A fitted model's guesses for materials that may not exist (not simulated directly)

With ML-r²SCAN+rVV10 with HSE06 band edges, we obtain for a Pt_Bi center in Bi₂TeSe₂ (R-3m) (Δμ at the growth limit of lowest defect ΔHf) (remark: further charges may be stable) a ΔHf (EF = E_VBM + Eg/2) of 1.15 eV. With ML-r²SCAN+rVV10, we obtain for ScAgLi₂Br₆ (R3) an estimated electronic band gap of 2.84 eV. Calculations on amorphous La56Hf32Y12 oxide with ML-r²SCAN with HSE06's shift (remark: a learned potential made the glass; this method failed a lab check) yield an estimated band gap energy by the Tauc method of 5.30 eV. Calculations on Sn₂CoTm₂ (C2/m) with ML-DFT (r2SCAN) yield a shear modulus G of 45.4 GPa. With ML-hybrid DFT (HSE06), we obtain for SbPS₄ (P-1) an estimated electronic band gap of 2.71 eV. With ML-r²SCAN with HSE06 band edges, we obtain for AuPb2 on diamond(110) (remark: this method failed a lab check) an electron injection barrier of 3.90 eV. With ML-HSE06 on a learned potential's paths, we obtain for Clᵢ diffusion in SnCl₂ (Pnma) (ion charge: -1, path: the easiest) a migration energy barrier of 0.13 eV. With ML-DFT (r2SCAN), we obtain for a dilute Si impurity in Ga (P6₃/mmc) a solution energy E_sol (elemental solute reference) of 0.74 eV. With ML-hybrid DFT (HSE06), we obtain for PdAg₂EuF₆ (C2/m) an estimated electronic band gap of 0.28 eV. Calculations on melt-quenched amorphous (HfO₂)₀.₄₄₃(GeO₂)₀.₂₈₉(ZnO)₀.₂₃₇(B₂O₃)₀.₀₃₁ with ML-r²SCAN+rVV10 (remark: a learned potential made the glass) yield a Young's modulus (Y) of 107 GPa. Calculations on LaRu2 on Ga2AsP(001) with ML-DFT (r2SCAN) yield an interfacial energy of -1.55 J/m². With ML-r²SCAN+rVV10 with HSE06 band edges, we obtain for a film of I-42d magnesium germanium arsenide (001) on Immm K₂PtS₂(011) a valence band step from K₂PtS₂ to MgGeAs₂ of 0.48 eV. Calculations on the GaAs₀.₅Sb₀.₅/In₀.₄₃₇₅Al₀.₅Ga₀.₀₆₂₅As heterojunction, coherently strained to (001)-oriented In₀.₃₇₅Al₀.₆₂₅As with ML-HSE06+SOC (remark: this method failed a lab check) yield a conduction band step from GaAs₀.₅Sb₀.₅ to In₀.₄₃₇₅Al₀.₅Ga₀.₀₆₂₅As of -0.02 eV. Calculations on GaIr₂ (Fm-3m) with ML-DFT (LDA) yield a shear modulus G of 81 GPa. With ML-r²SCAN+rVV10, we obtain for the FeSn₉PPb₃Se₁₃(0 0 1) surface (P-1) a surface formation energy of 0.31 J/m². With ML-DFT (r2SCAN), we obtain for a-Li₇₇Ga₁₄Ta₉ (remark: a learned potential made the glass) a per-atom formation energy of -0.03 eV atom⁻¹.